Estimated by a model fitted to DFT

| formula | symmetry | case | method | result |
|---|---|---|---|---|
| cubic BAs | F-43m | H_i-O_i complex | ML-HSE06 | binding energy for all-neutral constituents 0.56 eV |
| 4H-SiC | P63mc | B_C-Sn_Si complex | ML-predicted HSE06 | reaction energy gain for B_C(0) + Sn_Si(0) → B_C–Sn_Si(0) 0.44 eV |
| anatase TiO2 | - | Hf_Ti-Nb_Ti pair | ML-predicted HSE06 | binding energy with the Fermi level at the conduction band's bottom -0.05 eV |
| β-Ga2O3 | - | Li-on-Ga substitution directly beside the Na_i defect | ML-HSE06 | binding energy of the pair in charge state 0 1.1 eV |
| tetragonal SrTiO3 | - | single Cr interstitial next to a single Si atom replacing Ti | estimated HSE06 | binding energy for E_F pinned at the host's own trapped hole's level 0.36 eV |
| β-Si3N4 | - | B on Si's site next to S on N's site | surrogate HSE06 | reaction energy gain for B_Si(-1) + S_N(+1) → B_Si–S_N(0) 1.85 eV |
| c-Si | - | interstitial Na immediately neighbouring the N_i defect | ML-estimated HSE06 | binding energy of the pair in charge state 0 1.2 eV |
| zinc-blende GaAs | - | Na on Ga's site next to S on As's site | estimated HSE06 | binding energy for all-neutral constituents 2.27 eV |